These calculated values have been blurred a little, so none is exact

- polar orthorhombic HfO2, 1NN complex of an interstitial H atom with Si at a site normally held by Hf: approximate HSE06 binding energy when E_F lies at mid-gap 0.79 eV